Ca₂SiAsF₁₁ [R3̄]
functional: ML-r2SCAN+rVV10 shifted to the HSE06 gap
long-wavelength birefringence: 0.0081

orthorhombic CaNb₂O₄ (011)/orthorhombic LaBO₃ (101)
functional: ML-r2SCAN+rVV10 with HSE06 band edges
conduction band offset of CaNb₂O₄ with respect to LaBO₃: -0.47 eV